Properties predicted by machine learning for materials that may not exist (not simulated directly)

According to ML-r2SCAN with HSE06 band edges, Al on Ge's site in MnAlGe (I4mm) (remark: further charges may be stable) has a transition level above valence band (+1/0) of 0.27 eV.